Machine-learning estimates, not calculations

| Crystal | Functional | Remark | Ideal work of separation [J/m²] |
|---|---|---|---|
| bcc W(110) covered by LiPb(01$\bar{1}$2) | ML-r²SCAN+rVV10 | - | 2.4 |
| TiB$_{2}$(10$\bar{1}$1) covered by Fe$_{3}$O$_{4}$(110) | ML-r²SCAN+rVV10 | - | 3.2 |
| GaO$_{2}$H(100) covered by FeSi(100) | ML-r²SCAN+rVV10 | - | 1 |
| BeO(10$\bar{1}$0) covered by V$_{3}$B$_{4}$(110) | ML-r²SCAN+rVV10 | this method failed a lab check: work of separation | 1.2 |
| Ag$_{2}$BaGeS$_{4}$(001) covered by InTe(100) | ML-r²SCAN+rVV10 | this method failed a lab check: work of separation | 0.4 |
| Y(0001) on a graphite-type C(0001) substrate | ML-r²SCAN+rVV10 | this method failed its lab check | 1 |
| I4/mmm MoSi2(001) on P4/mmm BaNb7O9(001) | ML-r²SCAN+rVV10 | - | 1.4 |
| IrO$_{2}$(100) covered by Ni$_{3}$Ge(110) | ML-r²SCAN+rVV10 | - | 3.2 |
| Im-3m Li(100) on P-3m1 Sc2C(10-10) | ML-r²SCAN+rVV10 | - | 1.5 |
| P63/mmc Ru(0001) on P63/mmc BaAgP(0001) | ML-r²SCAN+rVV10 | this method failed a lab check: work of separation | 1 |
| TaB$_{2}$(10$\bar{1}$2) covered by LaCu$_{2}$(10$\bar{1}$0) | ML-r²SCAN+rVV10 | - | 3.1 |
| NbSi$_{2}$(0001) covered by CuS(0001) | ML-r²SCAN+rVV10 | - | 2.1 |
| LaMg$_{2}$(110) covered by Ir(110) | ML-r²SCAN+rVV10 | - | 4.3 |
| MgMoO$_{4}$(110) covered by KN$_{3}$(112) | ML-r²SCAN+rVV10 | - | 0.5 |
| Fm-3m InTe(110) on R-3c LaCuO3(10-14) | ML-r²SCAN+rVV10 | - | 1.3 |
| Fm-3m Co(110) on Cmcm ZrSi2(010) | ML-r²SCAN+rVV10 | - | 4.9 |